# A fitted model's guesses for possibly hypothetical materials

When In(101) on LiF(001) (rock salt structure) is calculated with ML-r2SCAN+rVV10 (remark: this method failed a lab check), the work of separation is 0.26 J/m². We ran ML-r2SCAN+rVV10 on Tl(0001) on top of ZrN(001) (remark: this method failed a lab check) and found that its work of separation is 1.17 J/m². We ran ML-r2SCAN+rVV10 on CuAu(101) on WO3(001) (monoclinic tungsten trioxide structure) (remark: this method failed a lab check) and found that its work of separation is 0.63 J/m². When Ag(001) on BaWO4(001) (scheelite structure) is calculated with ML-r2SCAN+rVV10 (remark: this method failed a lab check), the work of separation is 0.49 J/m². When Na(110) on top of ZnAl2O4(001) is calculated with ML-r2SCAN+rVV10 (remark: this method failed a lab check), the work of separation is 0.65 J/m². When La(001) on top of NbO(110) is calculated with ML-r2SCAN+rVV10 (remark: this method failed a lab check), the work of separation is 2.84 J/m². We ran ML-r2SCAN+rVV10 on Ga(010) on top of SrMoO4(112) (remark: this method failed a lab check) and found that its work of separation is 0.64 J/m². When Zn(0001) on top of Pd-terminated PdCoO2(0001) is calculated with ML-r2SCAN+rVV10 (remark: this method failed a lab check), the work of separation is 3.72 J/m². We ran ML-r2SCAN+rVV10 on AgMg(110) on N-ended TaN(10−12) (tungsten carbide structure) (remark: this method failed a lab check) and found that its work of separation is 1.71 J/m². We ran ML-r2SCAN+rVV10 on TiAl(101) on top of Al-terminated LiAlO2(101) (remark: this method failed a lab check) and found that its work of separation is 2.02 J/m². When Sc(0001) on Sr-ended SrHfO3(010) (orthorhombic perovskite structure) is calculated with ML-r2SCAN+rVV10 (remark: this method failed a lab check), the work of separation is 1.48 J/m². When Pd(001) on top of Nb2C(0001) is calculated with ML-r2SCAN+rVV10 (remark: this method failed a lab check), the work of separation is 5.50 J/m². When Mo(110) on top of TaC(110) is calculated with ML-r2SCAN+rVV10 (remark: this method failed a lab check), the work of separation is 5.24 J/m². We ran ML-r2SCAN+rVV10 on Rh(001) on top of LiNbO3(11−20) (remark: this method failed a lab check) and found that its work of separation is 1.55 J/m². We ran ML-r2SCAN+rVV10 on Na(110) on ZnO(11−20) (wurtzite structure) (remark: this method failed a lab check) and found that its work of separation is 1.00 J/m². When Nb(110) on top of Ta-terminated tungsten carbide-structured TaN(10−12) is calculated with ML-r2SCAN+rVV10 (remark: this method failed a lab check), the work of separation is 4.16 J/m². When Al3Sc(111) on top of CdF2(111) is calculated with ML-r2SCAN+rVV10 (remark: this method failed a lab check), the work of separation is 1.11 J/m². When Ta(110) on top of Si-terminated La2SiO5(010) is calculated with ML-r2SCAN+rVV10 (remark: this method failed a lab check), the work of separation is 1.45 J/m². We ran ML-r2SCAN+rVV10 on CuAu(101) on TiAl-ended Ti3AlC(111) (antiperovskite structure) (remark: this method failed a lab check) and found that its work of separation is 3.85 J/m². When CuPd(110) on top of B-terminated ZrB2(0001) is calculated with ML-r2SCAN+rVV10 (remark: this method failed a lab check), the work of separation is 4.35 J/m². We ran ML-r2SCAN+rVV10 on CuPd(110) on top of B2O3(01−11) (remark: this method failed a lab check) and found that its work of separation is 0.46 J/m². We ran ML-r2SCAN+rVV10 on Pd(001) on HfN(110) (rock salt structure) (remark: this method failed a lab check) and found that its work of separation is 4.21 J/m². We ran ML-r2SCAN+rVV10 on Pb(111) on top of rutile-structured GeO2(110) (remark: this method failed a lab check) and found that its work of separation is 0.82 J/m². When Li(110) on top of Sc-terminated ScB2(11−21) is calculated with ML-r2SCAN+rVV10 (remark: this method failed a lab check), the work of separation is 1.52 J/m². When Tl(0001) on Si-ended RuSi(111) (caesium chloride structure) is calculated with ML-r2SCAN+rVV10 (remark: this method failed a lab check), the work of separation is 1.47 J/m². We ran ML-r2SCAN+rVV10 on Ni(111) on top of Cu2O(111) (remark: this method failed a lab check) and found that its work of separation is 2.43 J/m². When Ta(110) on B-ended MgB2(0001) (aluminium diboride structure) is calculated with ML-r2SCAN+rVV10 (remark: this method failed a lab check), the work of separation is 6.50 J/m². We ran ML-r2SCAN+rVV10 on Sr(111) on top of SnO2(101) (remark: this method failed a lab check) and found that its work of separation is 3.12 J/m². We ran ML-r2SCAN+rVV10 on Cu(111) on top of baddeleyite-structured ZrO2(−111) (remark: this method failed a lab check) and found that its work of separation is 0.98 J/m². We ran ML-r2SCAN+rVV10 on Cr(110) on top of Y-terminated YB2(11−21) (remark: this method failed a lab check) and found that its work of separation is 2.77 J/m². We ran ML-r2SCAN+rVV10 on Pt(001) on top of NbN(001) (remark: this method failed a lab check) and found that its work of separation is 3.46 J/m². We ran ML-r2SCAN+rVV10 on Cu(111) on top of Sn-terminated SrSnO3(010) (remark: this method failed a lab check) and found that its work of separation is 1.61 J/m².